Values estimated by a neural network for materials that may not exist

Crystal & Symmetry & Case & Method & Remark & Result \\
\hline
tetragonal CaBaTe$_{4}$ & P4/nbm & N$_{\mathrm{Te}}$ & ML-hybrid DFT (HSE06) & further charges may be stable & acceptor ionization energy (−1/0) 0.03 eV \\
triclinic Au$_{4}$Rh$_{2}$Pd$_{7}$IrCa$_{9}$ & P$\bar{1}$ & - & ML-DFT (r2SCAN) & - & K$_{0}$ 81 GPa \\
tetragonal IrTe$_{4}$O$_{4}$F$_{20}$ & I$\bar{4}$ & - & ML-G0W0 with spin-orbit coupling & - & estimated bandgap 4.07 eV \\
K7RbAg4H24Rh4 & P-3m1 & - & ML-DFT (r2SCAN) & - & hole effective mass 4.4 m_e \\